Machine-learning estimates, not calculations

P-6m2 WC(10-10) on P63/mmc CuScO2(10-10) / estimated r2SCAN+rVV10 (remark: this method failed a lab check: work of separation) / work of separation 0.95 J m⁻²
Sb(0001) coating on NbB(111) / estimated r2SCAN+rVV10 (remark: this method has passed no lab check, and failed one on pairs that react) / work of separation 1.48 J m⁻²
I41/amd WB(001) on P-3m1 CaCd2P2(0001) / estimated r2SCAN+rVV10 (remark: this method failed a lab check: work of separation) / work of separation 1.17 J m⁻²
Cd(0001) on RuB2(110) (ruthenium diboride structure) / estimated r2SCAN+rVV10 (remark: this method has passed no lab check, and failed one on pairs that react) / work of separation 1.89 J m⁻²
trigonal Mg$_4$Nb$_2$O$_9$(0001)/cubic PrN(100) stack / estimated r2SCAN+rVV10 / work of separation 1.23 J m⁻²
hexagonal TaB$_2$(10$\bar{1}$1)/tetragonal NbIr(101) stack / estimated r2SCAN+rVV10 / work of separation 3.79 J m⁻²
hexagonal Ti(0001)/tetragonal Ta$_2$Ni(110) stack / estimated r2SCAN+rVV10 / work of separation 5.51 J m⁻²
Re(0001) coating on CoSi$_2$(111) / estimated r2SCAN+rVV10 (remark: this method has passed no lab check, and failed one on pairs that react) / work of separation 4.42 J m⁻²
Ce(001) coating on WC-terminated W$_2$C(110) / estimated r2SCAN+rVV10 (remark: this method has passed no lab check, and failed one on pairs that react) / work of separation 4.1 J m⁻²
I4/mmm In(101) on Pnma LaAsTe(001) / estimated r2SCAN+rVV10 (remark: this method failed a lab check: work of separation) / work of separation 0.85 J m⁻²
Pm-3m ZrIr3(110) on Fd-3m ZrMo2(110) / estimated r2SCAN+rVV10 / work of separation 6.54 J m⁻²
tetragonal ZrAl$_3$(001)/cubic HoN(100) stack / estimated r2SCAN+rVV10 (remark: this method failed a lab check: work of separation) / work of separation 1.73 J m⁻²
Fddd TiSi2(111) on Pm-3m YZn(110) / estimated r2SCAN+rVV10 / work of separation 2.64 J m⁻²
tetragonal BaNb$_7$O$_9$(001)/hexagonal CdS(10$\bar{1}$0) stack / estimated r2SCAN+rVV10 (remark: this method failed a lab check: work of separation) / work of separation 0.84 J m⁻²
Fm-3m LaMg3(100) on Pm-3m TiIr3(100) / estimated r2SCAN+rVV10 / work of separation 3.83 J m⁻²
Ce(001) coating on BiOCl(001) / estimated r2SCAN+rVV10 (remark: this method failed a lab check: a work of adhesion's change between two substrates) / work of separation 1.08 J m⁻²